These calculated values have been blurred a little, so none is exact

With approximate r2SCAN, we obtain for the -3 state of Sc(Al) diffusing via V(Al) in α-Al2O3 a diffusion barrier (in all three dimensions) of 2.32 eV.